| Formula | Symmetry | Case | Functional | Remark | Result |
|---|---|---|---|---|---|
| Ge7Si19Sb36Te38 glass | - | - | ML-r2SCAN+rVV10 | a learned potential made the glass | density 5.26 g/cm³ |
| Ta3V4Ga2Co2Ru2 (0 2 1) surface | Cmmm | - | ML-r²SCAN | - | adsorption energy of O by r2SCAN -2.62 eV |
| BiCdO3 | R3 | - | ML-r2SCAN, quasi-harmonic to first order | - | mean linear thermal expansion at 300 K by r2SCAN 8.2 10⁻⁶/K |
| ZnGa3Al4 | Imm2 | - | ML-r²SCAN | - | plasma frequency 9.54 eV |
| BaS2 | C2/c | phosphorus-on-sulfur substitution | ML-DD-RSH-CAM | further charges may be stable | transition level above valence band (+1/0) 0.91 eV |
| rock-salt CdO(100) with a tetragonal AlInAs2(001) [zincblende (100)] overlayer | - | - | ML-r2SCAN+rVV10 | this method failed a lab check | work of separation 0.94 J/m² |
| Y2Se2S | I-43d | - | ML-r2SCAN+rVV10 | - | electron effective mass 0.56 electron masses |
| V3In2N (1 1 0) surface | P4132 | - | ML-r²SCAN | - | work function 4.21 eV |